amorphous Si64Hf14In13Sn9 oxide by ML-r2SCAN (remark: a learned potential made the glass) -> static dielectric constant 7.0
amorphous hafnium-nitrogen-hydrogen (87 at.% Hf, 8 at.% N and 5 at.% H, density 2.235 g/cm³) by ML-r2SCAN (remark: a learned potential made the glass) -> static dielectric constant 17
amorphous Zn82Ge14Sb4 oxide by ML-r2SCAN (remark: a learned potential made the glass) -> static dielectric constant 12
amorphous germanium-arsenic-tellurium (26 at.% Ge, 56 at.% As and 18 at.% Te) by ML-r2SCAN (remark: a learned potential made the glass) -> static dielectric constant 21
amorphous As39Ge16P14Te31 by ML-r2SCAN (remark: a learned potential made the glass) -> static dielectric constant 21
a-Si21.6Hf13.8O51.6N12.9 by ML-r2SCAN (remark: a learned potential made the glass) -> static dielectric constant 9
a-Hf25.5Zn10Al1.5O63.1 by ML-r2SCAN (remark: a learned potential made the glass) -> static dielectric constant 18
a-Zn16.9In14Sn10.3O58.7 by ML-r2SCAN (remark: a learned potential made the glass) -> static dielectric constant 15
amorphous Zn52La31W17 oxide by ML-r2SCAN (remark: a learned potential made the glass) -> static dielectric constant 18
a-Nb16Ti10.5Ba6.2O67.3 by ML-r2SCAN (remark: a learned potential made the glass) -> static dielectric constant 23
amorphous Ge26Sb7Si5Te62 by ML-r2SCAN (remark: a learned potential made the glass) -> static dielectric constant 27
a-Hf13.9Ti12.2Al6.6Sc2.1O65.2 by ML-r2SCAN (remark: a learned potential made the glass) -> static dielectric constant 20
a-Si19.4Sr15K10.6Mg3.4O29.9N21.7 by ML-r2SCAN (remark: a learned potential made the glass) -> static dielectric constant 11
amorphous Ta61Ti17As17Nb5 oxide by ML-r2SCAN (remark: a learned potential made the glass) -> static dielectric constant 18
amorphous Zn69Ga15As9In7 oxide by ML-r2SCAN (remark: a learned potential made the glass) -> static dielectric constant 12
a-In19.7Zn19.3Al4.8O56.1 by ML-r2SCAN (remark: a learned potential made the glass) -> static dielectric constant 14
a-Si30.3Nb2.6O67.1 by ML-r2SCAN (remark: a learned potential made the glass) -> static dielectric constant 4.2
amorphous tantalum-germanium-sulfur (42 at.% Ta, 14 at.% Ge and 44 at.% S) by ML-r2SCAN (remark: a learned potential made the glass) -> static dielectric constant 18
amorphous Ta56As44 oxide by ML-r2SCAN (remark: a learned potential made the glass) -> static dielectric constant 14
a-Hf31.58Y4.41La0.73O48.09N15.19 by ML-r2SCAN (remark: a learned potential made the glass) -> static dielectric constant 22
amorphous indium-germanium-selenium (19 at.% In, 46 at.% Ge and 35 at.% Se) by ML-r2SCAN (remark: a learned potential made the glass) -> static dielectric constant 26
a-Ba34.3Y5.9Si3.2Ti2.3O54.2 by ML-r2SCAN (remark: a learned potential made the glass) -> static dielectric constant 17
a-Nb20.1La9.3Y6.4O44.9N19.3 by ML-r2SCAN (remark: a learned potential made the glass) -> static dielectric constant 25
a-Ti18.7Hf12.7Y8.3O30.1N30.1 by ML-r2SCAN (remark: a learned potential made the glass) -> static dielectric constant 28
a-Hf16.6Ti13.6B3.7O66 by ML-r2SCAN (remark: a learned potential made the glass) -> static dielectric constant 21
a-La23.7Al17.2O54.3N4.7 by ML-r2SCAN (remark: a learned potential made the glass) -> static dielectric constant 19
a-Al14.3Si14.3Zr5.8B4.3O47.1N14.1 by ML-r2SCAN (remark: a learned potential made the glass) -> static dielectric constant 9
barium-carbon amorphous alloy (83 at.% Ba and 17 at.% C, density 2.411 g/cm³) by ML-r2SCAN (remark: a learned potential made the glass) -> static dielectric constant 16
amorphous In65Hf26Sn9 oxide by ML-r2SCAN (remark: a learned potential made the glass) -> static dielectric constant 17
a-B27.3Hf7.5Ta2.6O62.5 by ML-r2SCAN (remark: a learned potential made the glass) -> static dielectric constant 6.7
amorphous Si72Al18Zr10 oxynitride with 60% N by ML-r2SCAN (remark: a learned potential made the glass) -> static dielectric constant 9
a-Zr16.3Sc11.1Ta5.9Mg1.4O65.3 by ML-r2SCAN (remark: a learned potential made the glass) -> static dielectric constant 22